A fitted model's guesses for real and hypothetical materials (not first-principles results)

At the ML-hybrid DFT (HSE06) level, Eu₂Si₂O₇ (europium pyrosilicate) [Pnma] shows an estimated electronic band gap of 3.37 eV. At the ML-DFT (r2SCAN) level, CuCoTe6 [R-3] shows a ΔHf of 0.01 eV/atom. At the ML-hybrid DFT (HSE06) level, Rb vacancy in Rb2LaReP2N2 [P21] (remark: further charges may be stable) shows a donor level (+/0) above Ev of 0.11 eV. At the ML-DFT (r2SCAN) level, a (120)-oriented surface of CdDy₄HgSe₈ [Pmn2₁] shows a surface energy of 0.51 J/m2.